A fitted model's guesses for real and hypothetical materials (not first-principles results)

We ran ML-DFT (r2SCAN) on La<sub>6</sub>AuSr<sub>2</sub> in P-62m and found that its ΔE<sub>f</sub> is -0.2 eV atom⁻¹.

When Hf6Zr2N in Fm-3m is calculated with ML-DFT (r2SCAN), the B<sub>0</sub> is 118 GPa.

When La<sub>4</sub>GeBiZr<sub>2</sub> in P2/m is calculated with ML-r2SCAN+rVV10, the ΔE<sub>f</sub> is -0.5 eV atom⁻¹.

We ran ML-DD-RSH-CAM with spin-orbit coupling on HgInSbTe in R3m and found that its estimated E<sub>g</sub> is 0.1 eV.

We ran ML-HSE06 + SOC on the junction between GaSb and In<sub>0.25</sub>Al<sub>0.3125</sub>Ga<sub>0.4375</sub>As<sub>0.75</sub>P<sub>0.25</sub> grown on InP(001) (remark: this method failed a lab check) and found that its valence-band offset (GaSb minus In<sub>0.25</sub>Al<sub>0.3125</sub>Ga<sub>0.4375</sub>As<sub>0.75</sub>P<sub>0.25</sub>) is 1.0 eV.

We ran ML-hybrid DFT (HSE06) on La4MgSi2NiO12 in C2/m and found that its static dielectric constant is 22.

We ran ML-r2SCAN with HSE06 band edges on Sb on the Mg site (Sb<sub>Mg</sub>) in Sr<sub>3</sub>MgSb<sub>2</sub>O<sub>9</sub> in P6<sub>3</sub>/mmc (growth conditions giving the lowest defect formation energy) (remark: further charges may be stable) and found that its formation energy (E<sub>F</sub> = E<sub>g</sub>/2) is 0.1 eV.

When the junction between Zn<sub>0.875</sub>Mg<sub>0.125</sub>Se<sub>0.9375</sub>Te<sub>0.0625</sub> and Al<sub>0.25</sub>Ga<sub>0.75</sub>P grown on AlP<sub>0.75</sub>Sb<sub>0.25</sub>(001) is calculated with ML-HSE06 + SOC (remark: this method failed a lab check), the valence-band offset (Zn<sub>0.875</sub>Mg<sub>0.125</sub>Se<sub>0.9375</sub>Te<sub>0.0625</sub> minus Al<sub>0.25</sub>Ga<sub>0.75</sub>P) is -0.4 eV.